Approximate values: calculated results with some random noise added.

Approximate r2SCAN | migration of the In$_{\mathrm{Ru}}$–V$_{\mathrm{Ru}}$ pair in Ru | vacancy formation energy | about 2.99 eV
If approximate PBE0 is used for an oxygen divacancy in A-type La$_{2}$O$_{3}$, the resulting E(-2/-1) - E$_{VBM}$ is 5.81 eV.
Entry for Mg on In's site next to O on P's site in zinc-blende InP (F-43m): approximate HSE06 pair binding energy for neutral pair from neutral constituents (energy cost of separating the pair) = 2.42 eV.
What does approximate r2SCAN give for the impurity segregation energy (interface minus bulk Al$_{0.5}$Ga$_{0.5}$As) of a substitutional Ge impurity (Al or Ga site) at the Al$_{0.5}$Ga$_{0.5}$As/GaAs(001) interface (0.78×10¹⁴ per cm²)? about 0.0 eV.
Turning to a bilayer with CdI$_{2}$ on top of GaS, the approximate r2SCAN+rVV10 with HSE06 band edges ΔE$_{c}$ (top layer relative to the bottom layer) amounts to 0.29 eV.
The approximate HSE06 functional places the pair binding energy for neutral pair from neutral constituents (energy cost of separating the pair) for a substitutional gold impurity paired with a substitutional germanium impurity in Si at about 0.52 eV.
With the approximate r2SCAN functional, the diffusivity activation energy E$_{A}$ for migration of the Ge$_{\mathrm{Mo}}$–V$_{\mathrm{Mo}}$ pair in Mo works out to about 4.12 eV.
For oxygen-site carbon paired with indium-site zirconium in bixbyite In$_{2}$O$_{3}$ (remark: the host may rearrange around C_O–Zr_In(+5); C_O–Zr_In(+5) may not be converged; C_O–Zr_In(+2) has rearranged away from the named sites), we find the approximate HSE06 E(+2/+5) - E$_{VBM}$ to be about 1.9 eV.
According to approximate HSE06, the pair binding energy for neutral pair from neutral constituents (energy cost of separating the pair) for Al on Hf's site next to La on Hf's site in HfZrO4 (Pc, an ordered alloy) (remark: the host may rearrange around Al_Hf–La_Hf(0)) equals 1.52 eV.
